Machine-learning estimates, not calculations

α-quartz SiO2, interstitial Cu next to the Mg_Si substitutional defect by surrogate HSE06 → binding energy associated with Mg_Si(0) + Cu_i(+1) → Mg_Si–Cu_i(+1) 2.98 eV
wurtzite ZnO, As on O's site next to interstitial H by ML-estimated HSE06 → binding energy (positive if they attract) (between neutral defects) 2.01 eV
WSe2 [P63/mmc], Hf atom at an interstitial site, q = 0, bulk 2H by surrogate r2SCAN → energy barrier for diffusion (excluding formation) 1.72 eV
zinc-blende SiGe [F-43m], S_Si-Sb_Si pair, an ordered alloy by ML-HSE06 (remark: shallow levels aren't counted) → CBM-referenced depth of ε(+3/+2) 1 eV
Al2O3 [R-3c], Mn_i [+2], corundum by ML-estimated r2SCAN → migration barrier 3.21 eV
InGaZnO4 [P2/m], magnesium at a gallium site paired with tin at an indium site, an ordered alloy by ML-predicted HSE06 → energy released by the reaction Mg_Ga(0) + Sn_In(+1) → Mg_Ga–Sn_In(+1) 0.04 eV
zinc-blende ZnTe, Mo in interstitial configuration with charge +1 by ML-r2SCAN → migration barrier 0.99 eV
Y2O3 [Ia-3], Ge_int carrying total charge +2, bixbyite by ML-r2SCAN → migration barrier 1.5 eV
monoclinic HfO2, Ba_Hf-P_O complex by estimated HSE06 (remark: shallow levels aren't counted) → location of ε(-1/-3) above the valence band edge 3.42 eV
rutile GeO2 [P42/mnm], Nb on Ge's site next to interstitial O by ML-HSE06 → binding energy for E_F pinned at the valence band's top -0.12 eV
wurtzite AlN, Si_Al-Fe_i pair by ML-predicted HSE06 → binding energy with pair and constituents neutral 0.61 eV
cubic CdTe, single P atom replacing Cd immediately neighbouring one Ti atom in place of a host Cd atom by ML-HSE06 (remark: shallow levels aren't counted) → transition level above valence band (+2/+1) 0.59 eV